A fitted model's guesses (not first-principles results):

ML-r²SCAN+rVV10 gives the (10-1) surface of Sb2Se6O21 in P-1 (from the bulk band edges) an electron affinity of 5.19 eV.
ML-r²SCAN gives ScMn<sub>7</sub>Zn<sub>10</sub>W<sub>2</sub> intermetallic in I4mm, tetragonal a transverse sound speed of 2.73 km/s.
ML-r²SCAN gives Y5Cu3 in I4/mcm a Curie Weiss temperature of 37 K.
ML-r²SCAN gives a (10-14)-oriented surface of BaLi<sub>3</sub>RbB<sub>6</sub>O<sub>12</sub> in R-3, rhombohedral (from the bulk band edges) an electron affinity of 0.19 eV.